Within ML-r2SCAN, CePuO4 (R-3m) is found to have an electron effective mass m* of 6.8 m_0.
Sr4Co2O (I4mm) was studied in ML-r2SCAN+rVV10, without spin-orbit coupling, over all directions, where its electron effective mass m* equals 0.88 m_0.
InAl2As3 (I-4m2) was studied in ML-r2SCAN+rVV10, where its electron effective mass m* equals 0.201 m_0.
Gd24AlIn7O48 (R-3) was studied in ML-r2SCAN+rVV10, where its electron effective mass m* equals 0.53 m_0.